Task: estimate the ML-r2SCAN+rVV10 result for amorphous Si74La19B7 oxynitride with 82% N (remark: a learned potential made the glass).
Answer: energy of formation -1.53 eV/atom

Q: What does ML-r2SCAN+rVV10 give for Si$_{12}$Ba$_{22}$Te$_{66}$ glass (remark: a learned potential made the glass)?
A: The energy of formation is -0.59 eV/atom.

Task: estimate the ML-r2SCAN+rVV10 result for amorphous B65La35 oxide (remark: a learned potential made the glass).
Answer: energy of formation -3.07 eV/atom

Task: estimate the ML-r2SCAN meta-GGA result for Cu$_{59}$Si$_{41}$ glass (remark: a learned potential made the glass).
Answer: energy of formation 0.10 eV/atom

Q: What does ML-r2SCAN+rVV10 give for amorphous Zr72H28 at 2.156 g/cm³ (remark: a learned potential made the glass)?
A: The energy of formation is -0.19 eV/atom.

Task: estimate the ML-r2SCAN+rVV10 result for Pb$_{45}$In$_5$Se$_{50}$ glass (remark: a learned potential made the glass).
Answer: energy of formation -0.43 eV/atom

Task: estimate the ML-r2SCAN+rVV10 result for Ta$_{30}$Ag$_{22}$Se$_{37}$Te$_{11}$ glass (remark: a learned potential made the glass).
Answer: energy of formation -0.34 eV/atom

Q: What does ML-r2SCAN+rVV10 give for amorphous Hf62Ti20Al18 oxide (remark: a learned potential made the glass)?
A: The energy of formation is -3.57 eV/atom.

Task: estimate the ML-r2SCAN+rVV10 result for amorphous Te68Cr32 oxide (remark: a learned potential made the glass).
Answer: energy of formation -1.43 eV/atom

Q: What does ML-r2SCAN+rVV10 give for Si$_{66}$B$_{16}$C$_{18}$ glass (2.551 g/cm3) (remark: a learned potential made the glass)?
A: The energy of formation is 0.29 eV/atom.

Q: What does ML-r2SCAN+rVV10 give for amorphous Hf63Cu25Sn12 oxide (remark: a learned potential made the glass)?
A: The energy of formation is -3.04 eV/atom.

Task: estimate the ML-r2SCAN+rVV10 result for 85.1SiO$_2$–10.9La$_2$O$_3$–4Al$_2$O$_3$ glass (mol%) (remark: a learned potential made the glass).
Answer: energy of formation -3.15 eV/atom

Q: What does ML-r2SCAN+rVV10 give for 70.9La$_2$O$_3$–10.9Y$_2$O$_3$–18.2SrO glass (mol%) (remark: a learned potential made the glass)?
A: The energy of formation is -3.61 eV/atom.

Q: What does ML-r2SCAN meta-GGA give for Ni$_{48}$Si$_{44}$Co$_8$ glass (remark: a learned potential made the glass)?
A: The energy of formation is -0.34 eV/atom.

Task: estimate the ML-r2SCAN+rVV10 result for amorphous Si81Zn19 oxide (remark: a learned potential made the glass).
Answer: energy of formation -2.76 eV/atom

Task: estimate the ML-r2SCAN+rVV10 result for amorphous Y28S41Te31 (remark: a learned potential made the glass).
Answer: energy of formation -1.13 eV/atom